Surrogate-model predictions

formula; space group; case; functional; remark; result
monoclinic HfO2; P21/c; Ti_Hf-Cr_i pair; surrogate HSE06; shallow levels aren't counted; +3/+2 thermodynamic level (from VBM) 2.08 eV
α-Al2O3; -; Li_Al-Sc_Al pair; ML-HSE06; -; binding energy at E_F = the valence band's top 0.06 eV
4H-SiC; -; F on C's site next to interstitial Si; ML-predicted HSE06; -; reaction energy gain for F_C(+1) + Si_i(0) → F_C–Si_i(+1) 4.01 eV
2H-MoS2; -; La_Mo-Ti_Mo complex; ML-estimated HSE06; -; energy gain upon La_Mo(-1) + Ti_Mo(-1) → La_Mo–Ti_Mo(-2) -0.02 eV